Surrogate-model predictions.

Q: What does ML-r²SCAN give for Cd2TeMoO8 (I-4)?
A: The formation energy is -1.5 eV per atom.

Task: estimate the ML-HSEsol result for Bi1 O6 Sc1 Sr2 (R$\bar{3}$).
Answer: formation energy -2.6 eV per atom